Within ML-r2SCAN+rVV10, amorphous (SnO2)0.34(ZnO)0.32(MgO)0.23(TeO2)0.11 (remark: a learned potential made the glass) is found to have a Young's modulus E of 108 GPa.
Within ML-r2SCAN meta-GGA, TiSi on amorphous HfO2 (remark: a learned potential made the glass) is found to have an unrelaxed work of adhesion of 2.34 J/m^2.
the Hg0.5Mg0.5Se–Hg0.4375Zn0.5625Se0.125Te0.875 heterointerface, (001) orientation, at the in-plane lattice constant of ZnTe was studied in ML-HSE06 + SOC (remark: this method failed a lab check), where its CBM of Hg0.4375Zn0.5625Se0.125Te0.875 relative to Hg0.5Mg0.5Se equals 0.39 eV.
Within ML-r2SCAN+rVV10 with HSE06 band edges, orthorhombic Ca3VN3(010) grown on chalcopyrite AgAlTe2(101) is found to have a VBM of Ca3VN3 relative to AgAlTe2 of 0.44 eV.